Estimated by a model fitted to DFT

{"compound": "HfO2", "space_group": "Pca2_1, orthorhombic", "system": "defect pair of F at an interstitial site and Hf-site Si", "method": "surrogate HSE06 hybrid DFT", "association energy for (Si_Hf-F_i)⁰ formed from Si_Hf⁰ + F_i⁰ (energy cost of separating the pair) [eV]": 0.88}
{"compound": "c-Si", "system": "defect pair of Na at an interstitial site and substitutional Mg", "method": "estimated HSE06 hybrid DFT", "association energy for (Mg_Si-Na_i)⁻ formed from Mg_Si²⁻ + Na_i⁺ (energy cost of separating the pair) [eV]": 1.12}
{"compound": "theta-Al2O3", "system": "defect pair of Al-site W and Al-site Ca", "method": "estimated HSE06 hybrid DFT", "association energy for (Ca_Al-W_Al)⁺ formed from Ca_Al⁻ + W_Al²⁺ (energy cost of separating the pair) [eV]": 1.07}
{"compound": "4H-SiC", "system": "defect pair of C-site Sb and Si-site P", "method": "estimated HSE06 hybrid DFT", "association energy for EF at the CBM (energy cost of separating the pair) [eV]": 0.73}
{"compound": "wurtzite GaN", "space_group": "P6_3mc, hexagonal", "system": "defect pair of a native Ga interstitial and Be at an interstitial site", "method": "ML-HSE06 hybrid DFT", "association energy for (Be_i-Ga_i)⁵⁺ formed from Be_i²⁺ + Ga_i³⁺ (energy cost of separating the pair) [eV]": -2.05}
{"compound": "c-In2O3", "system": "defect pair of H at an interstitial site and In-site Na", "method": "ML-predicted HSE06 hybrid DFT", "association energy for (Na_In-H_i)⁰ formed from Na_In⁻ + H_i⁺ (energy cost of separating the pair) [eV]": 1.09}
{"compound": "α-quartz SiO2", "space_group": "P3221", "system": "interstitial F next to interstitial Li", "method": "ML-predicted HSE06 hybrid DFT", "association energy for (F_i-Li_i)⁺ formed from F_i⁰ + Li_i⁺ (energy cost of separating the pair) [eV]": 0.21}
{"compound": "monoclinic ZrO2", "system": "defect pair of Li at an interstitial site and Zr-site Si", "method": "ML-predicted HSE06 hybrid DFT", "association energy for EF at midgap (energy cost of separating the pair) [eV]": 0.8}
{"compound": "diamond-cubic Ge", "space_group": "Fd-3m", "system": "P on Ge's site next to interstitial vanadium (V, which isn't a vacancy)", "method": "surrogate HSE06 hybrid DFT", "association energy for EF at the CBM (energy cost of separating the pair) [eV]": 0.45}
{"compound": "rutile TiO2", "space_group": "P4_2/mnm, tetragonal", "system": "defect pair of Cl at an interstitial site and Ti-site Mn", "method": "ML-estimated HSE06 hybrid DFT", "association energy for (Mn_Ti-Cl_i)²⁻ formed from Mn_Ti⁻ + Cl_i⁻ (energy cost of separating the pair) [eV]": 0.2}
{"compound": "cubic Y2O3", "system": "defect pair of Mn at an interstitial site and Y-site Ti", "method": "ML-estimated HSE06 hybrid DFT", "association energy for neutral pair from neutral constituents (energy cost of separating the pair) [eV]": 0.72}
{"compound": "alpha-quartz GeO2", "system": "defect pair of Ge-site Mg and Ge-site Al", "method": "ML-HSE06 hybrid DFT", "association energy for (Al_Ge-Mg_Ge)⁺ formed from Al_Ge⁰ + Mg_Ge⁺ (energy cost of separating the pair) [eV]": 1.68}
{"compound": "monoclinic Ga2O3", "system": "defect pair of Cl at an interstitial site and Ga-site Fe", "method": "ML-estimated HSE06 hybrid DFT", "association energy for (Fe_Ga-Cl_i)⁻ formed from Fe_Ga⁰ + Cl_i⁻ (energy cost of separating the pair) [eV]": 0.52}
{"compound": "InGaZnO4", "space_group": "P2/m", "system": "W on In's site next to W on In's site, an ordered alloy", "method": "ML-estimated HSE06 hybrid DFT", "association energy for (W_In-W_In)²⁺ formed from W_In⁺ + W_In⁺ (energy cost of separating the pair) [eV]": -0.06}
{"compound": "zinc-blende ZnSe", "system": "defect pair of Zn-site Li and Se-site F", "method": "ML-HSE06 hybrid DFT", "association energy for EF at the CBM (energy cost of separating the pair) [eV]": 0.76}
{"compound": "HfZrO4", "space_group": "Pc, monoclinic", "system": "defect pair of Na at an interstitial site and Li at an interstitial site, an ordered alloy", "method": "estimated HSE06 hybrid DFT", "association energy for (Li_i-Na_i)²⁺ formed from Li_i⁺ + Na_i⁺ (energy cost of separating the pair) [eV]": -0.04}
{"compound": "wurtzite AlN", "space_group": "P6_3mc, hexagonal", "system": "defect pair of N-site S and Al-site Ni", "method": "ML-HSE06 hybrid DFT", "association energy for EF at the VBM (energy cost of separating the pair) [eV]": 0.2}